Compound & Method & Remark & Threshold-voltage change (ΔV_TH) [V] \\
\hline
amorphous SiO2/HfO2 interface modified by an oxide layer of 75 at.% Mo and 25 at.% Ta on a cation basis & ML-DFT (r2SCAN) & a learned potential made the glass; this method failed a lab check; the HfO2 is largely crystalline & -0.27 \\
amorphous SiO2/HfO2 interface modified by an oxide layer of 50 at.% Ba and 50 at.% Eu on a cation basis & ML-DFT (r2SCAN) & a learned potential made the glass; this method failed a lab check; the HfO2 is largely crystalline & -0.97 \\
amorphous SiO2/HfO2 interface modified by an oxide layer of 50 at.% Ta and 50 at.% Sr on a cation basis & ML-DFT (r2SCAN) & a learned potential made the glass; this method failed a lab check; the HfO2 is largely crystalline & -0.66 \\
amorphous SiO2/HfO2 interface modified by an oxide layer of 50 at.% Nb and 50 at.% Te on a cation basis & ML-DFT (r2SCAN) & a learned potential made the glass; this method failed a lab check; the HfO2 is largely crystalline & -0.64 \\
amorphous SiO2/HfO2 interface modified by an oxide layer of 50 at.% Ta and 50 at.% Lu on a cation basis & ML-DFT (r2SCAN) & a learned potential made the glass; this method failed a lab check; the HfO2 is largely crystalline & -0.08 \\
amorphous SiO2/HfO2 with an oxide layer of 75% Gd and 25% Nb & ML-DFT (r2SCAN) & a learned potential made the glass; this method failed a lab check; the HfO2 is largely crystalline & -0.30 \\
amorphous SiO2/HfO2 interface modified by an oxide layer of 75 at.% W and 25 at.% Pb on a cation basis & ML-DFT (r2SCAN) & a learned potential made the glass; this method failed a lab check; the HfO2 is largely crystalline & -0.45 \\
amorphous SiO2/HfO2 interface modified by an oxide layer of 50 at.% Dy and 50 at.% Po on a cation basis & ML-DFT (r2SCAN) & a learned potential made the glass; this method failed a lab check; the HfO2 is largely crystalline & -0.72 \\
amorphous SiO2/HfO2 interface modified by an oxide layer of 50 at.% Ce and 50 at.% Mo on a cation basis & ML-DFT (r2SCAN) & a learned potential made the glass; this method failed a lab check; the HfO2 is largely crystalline & -0.48 \\
amorphous SiO2/HfO2 stack with a layer of scandium oxide & ML-DFT (r2SCAN) & a learned potential made the glass; this method failed a lab check; the HfO2 is largely crystalline & -0.12 \\
amorphous SiO2/HfO2 stack with a layer of neodymium oxide & ML-DFT (r2SCAN) & a learned potential made the glass; this method failed a lab check; the HfO2 is largely crystalline & -0.57 \\
amorphous SiO2/HfO2 interface modified by an oxide layer of 75 at.% N and 25 at.% Al on a cation basis & ML-DFT (r2SCAN) & a learned potential made the glass; this method failed a lab check; the HfO2 is largely crystalline & -0.63 \\
amorphous SiO2/HfO2 interface modified by an oxide layer of 50 at.% Ba and 50 at.% Sc on a cation basis & ML-DFT (r2SCAN) & a learned potential made the glass; this method failed a lab check; the HfO2 is largely crystalline & -0.87 \\
a-SiO2/(Be,Sr)O_x/a-HfO2 (interlayer with Be:Sr = 50:50 and 10.9×10¹⁴ cations cm⁻²) & ML-DFT (r2SCAN) & a learned potential made the glass; this method failed a lab check; the HfO2 is largely crystalline & -0.66 \\
amorphous SiO2/HfO2 interface modified by an oxide layer of 50 at.% P and 50 at.% Zr on a cation basis & ML-DFT (r2SCAN) & a learned potential made the glass; this method failed a lab check; the HfO2 is largely crystalline & -0.29 \\
amorphous SiO2/HfO2 interface modified by an oxide layer of 75 at.% Sc and 25 at.% Sr on a cation basis & ML-DFT (r2SCAN) & a learned potential made the glass; this method failed a lab check; the HfO2 is largely crystalline & -0.45 \\